A fitted model's guesses for real and hypothetical materials (not first-principles results):

Calculations on La8Al2Sn (Immm) with ML-DFT-r2SCAN yield a shear wave velocity of 1.6 km/s.
With ML-DFT-r2SCAN, we obtain for Zn4AgNi5 (P4/mmm, no. 123) a shear wave velocity of 2.6 km/s.
With ML-r2SCAN+rVV10, we obtain for In2Ba3As4 (C2/c, no. 15) a shear wave velocity of 2.0 km/s.
With ML-DFT-r2SCAN, we obtain for Sn10La11 (I4/mmm, no. 139) a shear wave velocity of 2.1 km/s.
Calculations on NiIr7 (Fm-3m) with ML-DFT-r2SCAN yield a shear wave velocity of 3.1 km/s.
Calculations on Rh6Sc5Sr2C4 (Fmmm, no. 69) with ML-DFT-r2SCAN yield a shear wave velocity of 2.7 km/s.
Calculations on BiCuHf (P6_3mc, no. 186) with ML-DFT-r2SCAN yield a shear wave velocity of 1.7 km/s.
With ML-r2SCAN+U, we obtain for BaTaNi2O8 (P1) a shear wave velocity of 2.6 km/s.
With ML-DFT-r2SCAN, we obtain for ZnTiZr2 (P4/mmm, no. 123) a shear wave velocity of 2.5 km/s.
Calculations on TaVGaSi3NiIr2 (I-4m2) with ML-DFT-r2SCAN yield a shear wave velocity of 3.0 km/s.
Calculations on K2Cd2O3 (P21/c) with ML-DFT-r2SCAN yield a shear wave velocity of 1.9 km/s.
Calculations on ordered Sr0.5Ca2.5Zn2 (P4/mmm, no. 123) with ML-DFT-r2SCAN yield a shear wave velocity of 2.4 km/s.
Calculations on rhombohedral erbium oxyfluoride with ML-DFT-r2SCAN yield a shear wave velocity of 2.9 km/s.
Calculations on strontium metaphosphate (C2/c, no. 15) with ML-DFT-r2SCAN yield a shear wave velocity of 2.8 km/s.
With ML-DFT-r2SCAN, we obtain for ZnPdCe (P-62m, no. 189) a shear wave velocity of 1.8 km/s.
Calculations on ZnPtY (Pnma, no. 62) with ML-DFT-r2SCAN yield a shear wave velocity of 1.7 km/s.